Learned estimates of DFT results (not simulated directly).

[ML-r2SCAN+rVV10] glassy Si13C52H35 (at.%, ρ = 1.862 g/cm³) (remark: a learned potential made the glass): formation energy per atom = 0.21 eV atom⁻¹
[ML-DFT-r2SCAN] melt-quenched amorphous Fe68Cr17Hf15 (remark: a learned potential made the glass): formation energy per atom = 0.17 eV atom⁻¹
[ML-r2SCAN+rVV10] glassy B39C24H37 (at.%, ρ = 2.374 g/cm³) (remark: a learned potential made the glass): formation energy per atom = 0.25 eV atom⁻¹
[ML-r2SCAN+rVV10] glassy Si13C45N12H30 (at.%, ρ = 2.562 g/cm³) (remark: a learned potential made the glass): formation energy per atom = 0.01 eV atom⁻¹